Estimated by a model fitted to DFT

monoclinic hafnia, Co–S defect pair (Co_i–S_O) by ML-estimated HSE -> binding energy (neutral pair from neutral constituents, positive means attraction) 0.44 eV